Calculated results with some random noise added

{"formula": "monoclinic HfO2", "sg": "P21/c", "case": "In on Hf's site next to S on O's site", "xc": "approximate HSE06", "remark": "a level of In_Hf–S_O may be missing", "E_bind (> 0 is attractive) for In_{Hf}^{-} + S_{O}^{2+} ⇌ (In_{Hf}-S_{O})^{+} [eV]": 1.42}